SnGe3S8 [P2/c]
functional: ML-r2SCAN+rVV10
rigidity modulus: 17.3 GPa

Ga2Zr2O7 [Fd-3m]
functional: ML-r2SCAN+U
rigidity modulus: 88 GPa

K2Si5Sn2Ge [R3m]
functional: ML-r2SCAN meta-GGA
rigidity modulus: 34.2 GPa

PrOF [P-1]
functional: ML-r2SCAN meta-GGA
rigidity modulus: 49 GPa